Properties predicted by machine learning for real and hypothetical materials.

Hf2Sc3Ti3N8 [R-3m]
functional: ML-r²SCAN
absorptive part of the interband relative permittivity at 3 eV: 3.09

GaMoF6 [R-3]
functional: ML-r²SCAN+rVV10
predicted dE_g^dir/d ln V: -2.15 eV

Mg7Al7GaNi3Pt2 [Pmma]
functional: ML-r²SCAN
imaginary dielectric function ε_2(633 nm): 19.9

WFeCoGe [Pc]
functional: ML-r²SCAN
ħω_p (max): 3.02 eV